Machine-learning estimates, not calculations

monoclinic HfO2 (P21/c, no. 14), W–Ti defect pair (W_{Hf}–Ti_{Hf}) by estimated HSE06 (remark: shallow levels aren't counted) => transition level above valence band (+2/+1) 2.9 eV
zinc-blende BN, Ta–S defect pair (Ta_{B}–S_{N}) by ML-HSE06 => binding energy (positive if they attract) (Fermi level at the valence band's top) -1.88 eV
alpha-Al2O3 (R-3c, no. 167), Si–Mo defect pair (Si_{Al}–Mo_{Al}) by surrogate HSE06 (remark: shallow levels aren't counted) => transition level below conduction band (-3/-4) 0.06 eV
diamond cubic Si (Fd-3m), Li on Si's site next to interstitial O by estimated HSE06 => binding energy (positive if they attract) (between neutral defects) 1.33 eV
bixbyite In2O3, Lu–Li defect pair (Lu_{In}–Li_{In}) by surrogate HSE06 => binding energy (positive if they attract) (Li_In(+1) + Lu_In(0) → Li_In–Lu_In(+1)) 0.25 eV
SiC (P63mc), Mn migration by the interstitial mechanism, 4H, charge +3 by ML-estimated HSE06 => migration barrier 2.8 eV
monoclinic ZrO2 (P21/c), interstitial H next to interstitial Li by ML-predicted HSE06 => binding energy (positive if they attract) (H_i(+1) + Li_i(+1) → H_i–Li_i(+2)) -0.04 eV
wurtzite GaN (P63mc, no. 186), Li–Be defect pair (Li_{i}–Be_{i}) by ML-estimated HSE06 => binding energy (positive if they attract) (Be_i(+2) + Li_i(+1) → Be_i–Li_i(+3)) -0.76 eV
α-quartz SiO2 (P3221, no. 154), Sc–N defect pair (Sc_{Si}–N_{O}) by ML-HSE06 (remark: shallow levels aren't counted) => transition level above valence band (+2/+1) 1.21 eV
ZrHfO4 (Pc, no. 7), vacancy–La defect pair (V_{Hf}–La_{Hf}), an ordered alloy by ML-HSE06 => binding energy (positive if they attract) (Fermi level at the host's own trapped hole's level) 1.35 eV
CuAu-I ordered InGaAs2 (P-4m2), Ca on In's site next to W on Ga's site, an ordered alloy by surrogate HSE06 => binding energy (positive if they attract) (between neutral defects) 0.92 eV
ZnO (P63mc), Pd migration by the interstitial mechanism, wurtzite, charge +2 by estimated r2SCAN => migration barrier 1.12 eV
zinc-blende GaAs (F-43m, no. 216), Li–O defect pair (Li_{i}–O_{As}) by estimated HSE06 => binding energy (positive if they attract) (Fermi level at mid-gap) 0.29 eV
wurtzite BeO (P63mc), Re on Be's site next to interstitial Cu by surrogate HSE06 (remark: shallow levels aren't counted) => transition level above valence band (+1/0) 6.07 eV
rutile TiO2, vacancy–C defect pair (V_{Ti}–C_{Ti}) by ML-predicted HSE06 (remark: shallow levels aren't counted) => transition level below conduction band (+1/0) 2.85 eV
diamond-cubic Ge (Fd-3m), Zn on Ge's site next to Zn on Ge's site by ML-predicted HSE06 => binding energy (positive if they attract) (Zn_Ge(-2) + Zn_Ge(-2) + 3 h⁺ → Zn_Ge–Zn_Ge(-1)) -0.11 eV
zinc-blende SiGe, As–Al defect pair (As_{Si}–Al_{Si}), an ordered alloy by ML-HSE06 => binding energy (positive if they attract) (Al_Si(-1) + As_Si(+1) → Al_Si–As_Si(0)) 0.3 eV
Ga2O3 (C2/m, no. 12), W_{i} diffusion, β-phase, +2 charge state by ML-estimated r2SCAN => migration barrier 1.28 eV
SnO2 (P42/mnm, no. 136), W_{i} diffusion, rutile, +1 charge state by ML-estimated HSE06 => migration barrier 1.18 eV
C (Fd-3m, no. 227), Te–Mg defect pair (Te_{C}–Mg_{C}) by ML-predicted HSE06 => binding energy (positive if they attract) (Mg_C(0) + Te_C(+2) → Mg_C–Te_C(+2)) 4.25 eV
zircon-type HfSiO4, Sn–C defect pair (Sn_{Si}–C_{O}) by surrogate HSE06 => binding energy (positive if they attract) (C_O(+2) + Sn_Si(0) → C_O–Sn_Si(+2)) 1.74 eV
WSe2 (P63/mmc, no. 194), Si_{i} diffusion, bulk 2H, neutral by ML-estimated r2SCAN => migration barrier 1.22 eV
w-AlN, Na–Cl defect pair (Na_{i}–Cl_{i}) by estimated HSE06 => binding energy (positive if they attract) (between neutral defects) 3.28 eV
alpha-quartz GeO2 (P3121, no. 152), Zr–W defect pair (Zr_{Ge}–W_{Ge}) by ML-estimated HSE06 => binding energy (positive if they attract) (W_Ge(+2) + Zr_Ge(0) → W_Ge–Zr_Ge(+2)) 0.33 eV